{"formula": "In2Si4O9", "sg": "P63/m", "case": "(10-10) surface", "xc": "ML-r2SCAN", "surface energy γ [J m-2]": 0.93}
{"formula": "monoclinic Sn2Mn3O8(010) surface", "sg": "P2_1/c", "xc": "ML-r²SCAN+U", "surface energy γ [J m-2]": 0.97}
{"formula": "tetragonal Ta17Se4S3(001) surface", "sg": "P4mm", "xc": "ML-r²SCAN+rVV10", "surface energy γ [J m-2]": 0.29}
{"formula": "orthorhombic LaY9Ga2N12(001) surface", "sg": "Pmc2_1", "xc": "ML-r2SCAN", "surface energy γ [J m-2]": 1.12}
{"formula": "Co5Au10Ge16", "sg": "P63/m", "case": "(10-11) surface", "xc": "ML-r2SCAN", "surface energy γ [J m-2]": 0.85}
{"formula": "Y4CSb2", "sg": "I4/mmm", "case": "(301) surface", "xc": "ML-r2SCAN", "surface energy γ [J m-2]": 0.88}
{"formula": "monoclinic Y2O2(CO3)", "sg": "C2/c", "case": "(11-1) face", "xc": "ML-r2SCAN", "surface energy γ [J m-2]": 0.96}
{"formula": "Rh3Co4Si", "sg": "I4/mmm", "case": "(112) surface", "xc": "ML-r2SCAN", "surface energy γ [J m-2]": 2.16}